At the ML-r2SCAN+rVV10 shifted to the HSE06 gap level, Ca2 Pb1 S3 [P1, No. 1] shows a Δn (long-wavelength limit) of 0.090. According to ML-r2SCAN+U, C2 Mg1 Mn1 O6 [C2/c, No. 15] (at 300 K) has a median mean free path of heat-carrying phonons of 17.6 nm.